formula, symmetry, case, method, valence band maximum below the vacuum level [eV]
(10-10) NaTlF4 surface, No. 152, -, ML-r²SCAN, 8.89
(021) beryllium mononitride surface, No. 61, -, ML-r²SCAN, 4.90
(110) Ba4GeSe2 surface, No. 122, -, ML-r²SCAN+rVV10, 2.68
Tl2UO4, Pnma, (210) surface, ML-r²SCAN, 5.64